Surrogate-model predictions

## C2/c Cu6Sn5(001) on P42/nmc HfO2(001)
surrogate r2SCAN+rVV10 results
remark: this method failed a lab check: work of separation
work of interfacial separation: 0.78 J m⁻²